A fitted model's guesses for materials that may not exist:

ML-DFT-r2SCAN run on Al5Zr4 (No. 139), (107) facet finished: DFT-r2SCAN adsorption energy of atomic chlorine = -2.66 eV